# Predictions of a model fitted to DFT for materials that may not exist

We ran ML-DFT-r2SCAN on V3Rh on top of AlGaN2(000-1) and found that its interfacial energy per unit area (γ_int) is 0.90 J m⁻². We ran ML-DFT-r2SCAN on YCu2 on top of CdSe(10-10) and found that its interfacial energy per unit area (γ_int) is -1.22 J m⁻². We ran ML-DFT-r2SCAN on Pt2Sn3 on top of O-terminated diamond(001) and found that its interfacial energy per unit area (γ_int) is -1.32 J m⁻². When Nb3Sb on top of Ga2AsSb(001) is calculated with ML-DFT-r2SCAN, the interfacial energy per unit area (γ_int) is 0.78 J m⁻². When Ga on BeTe(110) is calculated with ML-DFT-r2SCAN, the interfacial energy per unit area (γ_int) is 0.56 J m⁻². We ran ML-DFT-r2SCAN on LaIr2 on Si(110), with segregated Te and found that its interfacial energy per unit area (γ_int) is -0.13 J m⁻². We ran ML-DFT-r2SCAN on MoSi2 on top of Ge(110) and found that its interfacial energy per unit area (γ_int) is 1.76 J m⁻². We ran ML-DFT-r2SCAN on Tl on top of β-Ga2O3(-201) and found that its interfacial energy per unit area (γ_int) is 1.00 J m⁻². When YPb3 on top of GaN(0001) is calculated with ML-DFT-r2SCAN, the interfacial energy per unit area (γ_int) is 0.57 J m⁻². We ran ML-DFT-r2SCAN on VIr3 on top of BeTe(110) and found that its interfacial energy per unit area (γ_int) is 1.45 J m⁻². We ran ML-DFT-r2SCAN on Ru2Si on Ga2AsP(001) and found that its interfacial energy per unit area (γ_int) is 0.95 J m⁻². When TiRe on top of SiGe(110) is calculated with ML-DFT-r2SCAN, the interfacial energy per unit area (γ_int) is 0.36 J m⁻².